Estimates, from a fitted model

ML-estimated elastic constant C33 [GPa]:
LaFe2B2Cl [I4/mmm], 170